Machine-learning estimates, not calculations

crystal & functional & remark & W_sep [J/m²] \\
\hline
Pt(001)/IrSi(011) interface & ML-r2SCAN+rVV10 & this method has passed no lab check, and failed one on pairs that react & 3.98 \\
CuPd(110) on YPO4(100) (zircon structure) & ML-r2SCAN+rVV10 & this method failed a lab check: a work of adhesion's change between two substrates & 0.85 \\
tetragonal TaAs(001)/chalcopyrite MgGeAs2(110) interface & ML-r2SCAN+rVV10 & this method failed a lab check: work of separation & 2.69 \\
hexagonal NbSe2(0001)/orthorhombic BiTi8O7(010) interface & ML-r2SCAN+rVV10 & - & 1.33 \\
trigonal Se(10-10)/trigonal SrMg2Bi2(0001) interface & ML-r2SCAN+rVV10 & - & 0.62 \\
Pm-3m NbO(100) on P63/mmc Co(0001) & ML-r2SCAN+rVV10 & - & 4.47 \\
fcc Cu(111)/cubic RbBr(110) interface & ML-r2SCAN+rVV10 & this method failed a lab check: work of separation & 0.4 \\
rhombohedral Bi3Se4(0001)/rhombohedral Ca2AsI(0001) interface & ML-r2SCAN+rVV10 & this method failed a lab check: work of separation & 0.17 \\